Learned estimates of DFT results for possibly hypothetical materials (not simulated directly):

Compound; Space group; Functional; Wavelength (dip in reflectance) [nm]
BaCaZn2; Amm2; ML-r²SCAN; 452
Bi25Ge2La4Ni9Sr12; Pm; ML-r2SCAN+rVV10; 469
Ca2Ga3HfIr4; P3m1; ML-r²SCAN; 522
Ga8InZn2; Cm; ML-r²SCAN; 626
InNi2Re; I4/mmm; ML-r²SCAN; 560
HfIr2Zn; P4/mmm; ML-r²SCAN; 450
Cr6RhP2; P-62m; ML-r²SCAN; 497
Ca3Ir8Zr; P-31m; ML-r²SCAN; 592
GeLa8S3Te4; R-3m; ML-r2SCAN+rVV10; 596
CuIr16La3Re3Ru6; C2/m; ML-r²SCAN; 515
Ba2RuSiP; P21/m; ML-r2SCAN+rVV10; 551
BaBiGaMg2; I4mm; ML-r²SCAN; 452
Ag4CuPdY2; Amm2; ML-r²SCAN; 522
Ag3Au3Ca2LaZn2; P4mm; ML-r²SCAN; 578
LaMn2Sb2; C2; ML-r²SCAN; 505
Mg6Ga5Ag5Sn6Ir2; Immm; ML-r²SCAN; 518